Estimates for ideal, clean interfaces

tetragonal Ta2Si(211)/skutterudite IrSb3(110) / ML-estimated r2SCAN+rVV10 (remark: this method failed a lab check: work of separation) / W_sep: 2.8 J m-2
Cmcm Ta3N5(110) on Pmc21 InGaN2(010) [wurtzite (10-10)] / ML-estimated r2SCAN+rVV10 / W_sep: 2.5 J m-2
hexagonal AlB2(10-12)/orthorhombic NaAlF4(010) / ML-estimated r2SCAN+rVV10 (remark: this method failed a lab check: work of separation) / W_sep: 0.4 J m-2
orthorhombic LaRh(111)/tetragonal TaP(001) / ML-estimated r2SCAN+rVV10 / W_sep: 3.3 J m-2